All results below come from a machine-learned surrogate that estimates what the named method would give; none is a calculation or measurement. Some random noise has been added.

For the complex binding energy (positive means attraction) for neutral pair from neutral constituents for the niobium-aluminum pair (Nb_Si–Al_i) in β-Si3N4, the surrogate HSE06 value is about 1.40 eV.
We report the surrogate HSE06 association energy for neutral pair from neutral constituents (> 0 is attractive) for Be incorporated on the In sublattice next to Cr in an interstitial position in zinc-blende indium phosphide as 1.6 eV.
Applied to the Au–Co complex (Au_Al–Coᵢ) in AlAs, surrogate HSE06 gives the binding energy (positive if they attract) (between neutral defects) as about 2.2 eV.
The short answer is that the surrogate HSE06 pair binding energy (neutral pair from neutral constituents, energy cost of separating the pair) for O-site C paired with Sr-site Zn in tetragonal TiSrO3 is 0.5 eV.
The value we adopt for the surrogate HSE06 pairing energy (energy released on pairing) for neutral defects of a Cr dopant on a Zn site complexed with a Bi dopant on a Zn site in zinc-blende ZnTe is 0.88 eV.
Method: surrogate HSE06; property: binding energy for neutral pair from neutral constituents (positive if bound); structure: the Nb_Ge-N_O associate in α-quartz GeO2; value: 3.2 eV.
Going by surrogate HSE06, the binding energy (positive if they attract) (between neutral defects) for Ba on Si's site next to interstitial B in 3C-SiC (F-43m) should be 2.7 eV.
Note on a single Au adatom next to a single Au adatom in 1L-MoTe2: pair binding energy (neutral charge states, negative if unbound) with surrogate HSE06 is 1.1 eV.
For F on Sb's site next to interstitial B in zinc-blende GaSb (F-43m), we find the surrogate HSE06 binding energy E_b (neutral defects, positive means attraction) to be 3.5 eV.
Result for Ga on W's site next to vanadium on W's site in 2H-WS2 (P63/mmc), surrogate HSE06 level, binding energy E_b for neutral pair from neutral constituents (positive if bound): 0.38 eV.
For a system consisting of the complex formed by a Hf interstitial and H substituting for O (Hfᵢ–H_O) in rocksalt MgO, the surrogate HSE06 binding energy (positive if they attract) (between neutral defects) is about 3.4 eV.
The value we adopt for the surrogate HSE06 association energy for neutral defects (positive if bound) of H on C's site next to interstitial Au in 4H-SiC (P63mc) is 4.57 eV.
The pair binding energy (neutral pair from neutral constituents, energy cost of separating the pair) for selenium replacing oxygen next to an interstitial platinum atom (Se<sub>O</sub>–Pt<sub>i</sub>) in rutile SnO<sub>2</sub>, according to surrogate HSE06, is about 1.5 eV.
In the surrogate HSE06 description of an As–Ru defect pair (As_O–Ruᵢ) in alpha-aluminium oxide (#167), the association energy (neutral pair from neutral constituents, energy released on pairing) is 5.45 eV.
System: the Sb–Cd complex (Sb_O–Cd_Be) in bromellite (beryllium oxide); functional: surrogate HSE06; E_b (positive if bound) for neutral pair from neutral constituents: -0.62 eV.
In the surrogate HSE06 description of the Be$_\text{B}$–Pd$_\text{i}$ complex in h-boron nitride (P6$_3$/mmc, #194), the E$_b$ for neutral pair from neutral constituents (positive means attraction) is about 4.6 eV.
With the surrogate HSE06 functional, the complex binding energy (neutral pair from neutral constituents, isolated defects minus complex) for a complex of a Li dopant on a Zn site and an interstitial Co atom in wurtzite ZnO (P6₃mc) works out to 3.4 eV.
Note on a vacant W site in 1L-WS2 after capturing one Co atom adsorbed on the sheet: pair binding energy (energy of the isolated neutral defects minus that of the neutral pair) with surrogate HSE06 is 4.61 eV.
